Surrogate-model predictions

low quartz (SiO2), H at an interstitial site with one Ga atom in place of a host Si atom as its nearest neighbour
functional: estimated HSE06
energy released by the reaction Ga_Si(0) + H_i(+1) → Ga_Si–H_i(+1): 0.66 eV

wurtzite AlN in P63mc, nearest-neighbor pair of a Mn atom occupying an Al site and a Ga atom occupying an Al site
functional: ML-predicted HSE06
binding energy (positive if they attract) (Ga_Al(0) + Mn_Al(+2) → Ga_Al–Mn_Al(+2)): -0.01 eV